Machine-learning estimates, not calculations

hexagonal K3Sb(0001)/SiC(111)B [F-43m] junction by ML-estimated r2SCAN+rVV10 => work of separation per unit area 1.79 J m⁻²
cubic TiN(100)/tetragonal SrS2(112) junction by ML-estimated r2SCAN+rVV10 (remark: this method failed a lab check: work of separation) => work of separation per unit area 0.99 J m⁻²
tetragonal Ag2BaGeS4(001)/tetragonal LiOH(001) junction by ML-estimated r2SCAN+rVV10 => work of separation per unit area 0.26 J m⁻²
fcc Co(100)/cubic MgAl2O4(100) junction by ML-estimated r2SCAN+rVV10 (remark: this method failed a lab check: work of separation) => work of separation per unit area 1.7 J m⁻²
bcc W(110)/tetragonal BaWO4(101) junction by ML-estimated r2SCAN+rVV10 (remark: this method failed a lab check: work of separation) => work of separation per unit area 0.66 J m⁻²
cubic HoTe(100)/body-centered tetragonal In(110) junction by ML-estimated r2SCAN+rVV10 => work of separation per unit area 0.92 J m⁻²
rhombohedral Al2O3(0001)/trigonal PtS2(0001) junction by ML-estimated r2SCAN+rVV10 => work of separation per unit area 0.48 J m⁻²
Fd-3m ZrMo2(111) on Pm-3m MgPd(100) by ML-estimated r2SCAN+rVV10 => work of separation per unit area 4.13 J m⁻²
Pm-3m ScF3(110) on R-3m SmSI(0001) by ML-estimated r2SCAN+rVV10 => work of separation per unit area 0.2 J m⁻²
bcc Na(100)/hexagonal TiB2(10-11) junction by ML-estimated r2SCAN+rVV10 => work of separation per unit area 1.25 J m⁻²
cubic TaC(100)/hexagonal CuS(0001) junction by ML-estimated r2SCAN+rVV10 => work of separation per unit area 1.77 J m⁻²
I4/mcm Co2B(101) on Pnma TiSi(001) by ML-estimated r2SCAN+rVV10 => work of separation per unit area 3.52 J m⁻²
Rh(001) on a TiSi(110) (FeB type) substrate by ML-estimated r2SCAN+rVV10 (remark: this method has passed no lab check, and failed one on pairs that react) => interface separation energy 4.77 J m⁻²
cubic BaO(100)/tetragonal HgCdTe2(100) [zincblende (110)] junction by ML-estimated r2SCAN+rVV10 => work of separation per unit area 0.5 J m⁻²
fcc Al(111)/β-K2SO4(100) junction by ML-estimated r2SCAN+rVV10 (remark: this method failed a lab check: work of separation) => work of separation per unit area 0.29 J m⁻²
Pnma IrGe(011) on F-43m AlP(100) by ML-estimated r2SCAN+rVV10 (remark: this method failed a lab check: work of separation) => work of separation per unit area 2.16 J m⁻²
trigonal ZrTe2(0001)/trigonal Hf2N2S(01-11) junction by ML-estimated r2SCAN+rVV10 (remark: this method failed a lab check: work of separation) => work of separation per unit area 0.31 J m⁻²
Cu3Au(111) on V-ended VB2(0001) (aluminium diboride structure) by ML-estimated r2SCAN+rVV10 (remark: this method has passed no lab check, and failed one on pairs that react) => interface separation energy 4.08 J m⁻²
MAX-phase Zr2InN(0001)/orthorhombic TlI(111) junction by ML-estimated r2SCAN+rVV10 (remark: this method failed a lab check: work of separation) => work of separation per unit area 1.31 J m⁻²
orthorhombic RuB2(110)/tetragonal Pb2ZrTiO6(100) [perovskite (110)] junction by ML-estimated r2SCAN+rVV10 (remark: this method failed a lab check: work of separation) => work of separation per unit area 2.09 J m⁻²
tetragonal CrO2(100)/tetragonal Cu2CdSiTe4(001) junction by ML-estimated r2SCAN+rVV10 (remark: this method failed a lab check: work of separation) => work of separation per unit area 0.89 J m⁻²
Pm-3m Sr3BiN(100) on Fm-3m KI(100) by ML-estimated r2SCAN+rVV10 => work of separation per unit area 0.49 J m⁻²
trigonal TiS2(0001)/4H SiC(10-10) junction by ML-estimated r2SCAN+rVV10 => work of separation per unit area 1.1 J m⁻²
hexagonal Nb3Se4(10-10)/tetragonal Hf3Si2(110) junction by ML-estimated r2SCAN+rVV10 => work of separation per unit area 2.45 J m⁻²
Be(0001) on a HfSi(210) (FeB type) substrate by ML-estimated r2SCAN+rVV10 (remark: this method has passed no lab check, and failed one on pairs that react) => interface separation energy 2.8 J m⁻²
fcc Rh(100)/cubic ZrB12(100) junction by ML-estimated r2SCAN+rVV10 => work of separation per unit area 5.45 J m⁻²
P63/mmc AlTi4N3(0001) on Fm-3m KCl(100) by ML-estimated r2SCAN+rVV10 (remark: this method failed a lab check: work of separation) => work of separation per unit area 0.45 J m⁻²
antiperovskite Ti3AlN(110)/orthorhombic Si2CN4(100) junction by ML-estimated r2SCAN+rVV10 (remark: this method failed a lab check: work of separation) => work of separation per unit area 2.81 J m⁻²
stannite Cu2CdGeTe4(001)/cubic CdSe(100) junction by ML-estimated r2SCAN+rVV10 => work of separation per unit area 1 J m⁻²
rhombohedral RbDyO2(0001)/cubic CsCl(100) junction by ML-estimated r2SCAN+rVV10 => work of separation per unit area 0.28 J m⁻²
orthorhombic CaAg(001)/fluorite ThO2(111) junction by ML-estimated r2SCAN+rVV10 (remark: this method failed a lab check: work of separation) => work of separation per unit area 0.85 J m⁻²
rock-salt KF(100)/rhombohedral CuAlO2(01-12) junction by ML-estimated r2SCAN+rVV10 => work of separation per unit area 0.61 J m⁻²